Machine-learning estimates for real and hypothetical materials (not simulated directly).

Task: estimate the ML-r2SCAN+rVV10 result for a film of W (110) on WO$_3$ ($\bar{1}$01) (remark: this method failed a lab check).
Answer: separation work 1.60 J/m^2

Q: What does ML-r2SCAN+rVV10 give for a film of Pt (001) on MgO (110) (remark: this method failed a lab check)?
A: The separation work is 2.10 J/m^2.

Task: estimate the ML-r2SCAN+rVV10 result for a film of Li (110) on HfSi$_2$ (101) (remark: this method failed a lab check).
Answer: separation work 2.03 J/m^2

Task: estimate the ML-r2SCAN+rVV10 result for a film of Sn (100) on Si-ended La$_2$SiO$_5$ (010) (remark: this method failed a lab check).
Answer: separation work 0.54 J/m^2

Q: What does ML-r2SCAN+rVV10 give for a film of Ni (111) on Mo$_2$C (101) (remark: this method failed a lab check)?
A: The separation work is 4.09 J/m^2.

Task: estimate the ML-r2SCAN+rVV10 result for a film of CoAl (110) on MgAl$_2$O$_4$ (001) (remark: this method failed a lab check).
Answer: separation work 0.70 J/m^2

Q: What does ML-r2SCAN+rVV10 give for a film of Ru (0001) on PtSi (210) (remark: this method failed a lab check)?
A: The separation work is 3.62 J/m^2.

Q: What does ML-r2SCAN+rVV10 give for a film of Ru (0001) on graphite-type C (0001) (remark: this method failed a lab check)?
A: The separation work is 0.87 J/m^2.

Q: What does ML-r2SCAN+rVV10 give for a film of Ir (111) on WSi$_2$ (001) (remark: this method failed a lab check)?
A: The separation work is 4.97 J/m^2.

Task: estimate the ML-r2SCAN+rVV10 result for Au(001) on WSi2(101) (molybdenum disilicide structure) (remark: this method failed a lab check).
Answer: separation work 2.84 J/m^2

Q: What does ML-r2SCAN+rVV10 give for a film of Hf (0001) on O-ended PtCoO$_2$ (0001) (remark: this method failed a lab check)?
A: The separation work is 5.85 J/m^2.

Task: estimate the ML-r2SCAN+rVV10 result for a film of Mo (110) on bixbyite-type In$_2$O$_3$ (110) (remark: this method failed a lab check).
Answer: separation work 2.60 J/m^2

Task: estimate the ML-r2SCAN+rVV10 result for a film of Sb (0001) on Pt$_2$Si (100) (remark: this method failed a lab check).
Answer: separation work 1.32 J/m^2

Q: What does ML-r2SCAN+rVV10 give for a film of TiN (001) on HfSi (111) (remark: this method failed a lab check)?
A: The separation work is 1.84 J/m^2.

Task: estimate the ML-r2SCAN+rVV10 result for CoAl(110) on PtCoO2(01−12) (delafossite structure) (remark: this method failed a lab check).
Answer: separation work 2.78 J/m^2

Q: What does ML-r2SCAN+rVV10 give for Sn(100) on Pt2Si(100) (ThH2 structure) (remark: this method failed a lab check)?
A: The separation work is 2.05 J/m^2.